Predictions of a model fitted to DFT for known or invented materials (not first-principles results)

ML-r2SCAN run on Nb2In7N in P-3m1 finished: heat of formation = -0.3 eV per atom
ML-r²SCAN on a learned potential's paths run on Y3Rh8Zn in Cmcm, Rh hopping between interstitial positions, path: the easiest finished: activation energy for migration = 0.7 eV
ML-r²SCAN+rVV10 with HSE06 band edges run on Al (111) on Zr-terminated orthorhombic perovskite-type CaZrO3 (010) finished: n-type Schottky barrier = 1.5 eV
ML-r2SCAN run on La12Zr4SiAg in R-3m finished: predicted energy band gap = 0.0 eV
ML-r2SCAN run on mullite-type Bi2Al4O9 (121) finished: γ_surf = 1.1 J/m2
ML-r²SCAN+U run on RbBaNbO4 (001) in P2_12_12_1 finished: ionization energy = 4.9 eV
ML-r2SCAN run on Hf3BN in Cmcm, (010) surface finished: γ_surf = 2.2 J/m2
ML-r2SCAN run on NdMnPO in P4/nmm finished: effective mass of electrons = 4 m_e
ML-r²SCAN with HSE06 band edges run on Ba2Mg2GeS6 in Cm, native S interstitial (S_i) (remark: further charges may be stable) finished: (0/+) CTL above the VBM = 0.6 eV
ML-r²SCAN+rVV10 run on InGaO3 (11-20)/TiC (100) junction (remark: this method failed a lab check) finished: work of interfacial separation = 1.7 J/m2
ML-r²SCAN+rVV10 run on In7As9O26 in Cmmm finished: effective mass of electrons = 1.1 m_e
ML-r²SCAN and r²SCAN+rVV10 run on Mg6Zn5Se5S6 in P4_2/mmc finished: static k value = 8
ML-HSE06 run on C18H10N4O4Zn in P-1 finished: high-frequency dielectric constant = 3.1
ML-r²SCAN+rVV10 run on a-Sb20Te18Se62 (remark: a learned potential made the glass) finished: E-modulus = 18 GPa
ML-r²SCAN+rVV10 run on Ni9O14 in C2/m finished: B0 = 132 GPa
ML-r²SCAN+rVV10 with HSE06 band edges run on AlAsO4 (01-12) on top of Ba2PbO4 (001) finished: VBM of the film relative to the substrate = -1.6 eV
ML-r²SCAN+rVV10 run on amorphous Ta58La42 oxide (remark: a learned potential made the glass) finished: volumetric mass density = 7.3 g/cm³
ML-HSE06 run on amorphous Si22Se78 (remark: a learned potential made the glass) finished: predicted Eg excluding tail states = 2.6 eV
ML-r²SCAN+rVV10 with HSE06 band edges run on RuAl (110) contact to SnSe2 monolayer (remark: this method failed a lab check) finished: n-type Schottky barrier = 0.3 eV
ML-r2SCAN run on Sr3Te4Pb9Se2 in C2/m finished: modulus of rigidity = 18 GPa
an ML model of the study of adsorption in HSE06+D4 (starting from r²SCAN+rVV10's structures) run on Ga2GeTe in I-42d, (110) surface finished: energy of adsorption of sulfur from D4-corrected HSE06 = -0.5 eV
ML-r²SCAN+rVV10 run on CuPd(110) on Ni2B(112) (CuAl2 structure) (remark: this method failed a lab check) finished: work of separation (WoS) = 3.8 J/m2
ML-r²SCAN+rVV10 run on a-Ge17Te3Se68S12 (remark: a learned potential made the glass) finished: ΔE_form = -0.1 eV per atom
ML-DD-RSH-CAM run on Sr2La3Gd9O22 in P2_12_12_1 finished: predicted energy band gap = 5.2 eV
ML-HSE06 run on Rb2Pb2S3 in C2/c, (100) surface, from the bulk band edges finished: ionization energy = 4.2 eV
ML-r2SCAN run on AgZn2O(InO3) in P2_1/c, (100) facet finished: ionization energy = 5.5 eV
ML-r2SCAN run on AlCl3 in Im-3 finished: effective mass of electrons = 0.7 m_e
ML-r²SCAN+rVV10 run on CsIr4Ru3Sb (001) in P4/nmm finished: work function Φ = 1.7 eV
ML-r2SCAN run on a-Sr0.62Si0.26Al0.12O1.044N0.184 (remark: a learned potential made the glass) finished: predicted Eg including tail states = 2.7 eV
ML-r²SCAN+rVV10 run on Ti13W2O32 in Fmmm finished: heat of formation = -3.2 eV per atom
ML-r2SCAN run on Cu2HgRuSe4 (11-26) in R-3m finished: γ_surf = 0.4 J/m2
ML-r²SCAN+rVV10 with HSE06 band edges run on kesterite AgCuZnSnSe4, Ga at the Cu position (Ga_Cu) (remark: further charges may be stable) finished: (0/+) CTL above the VBM = 0.7 eV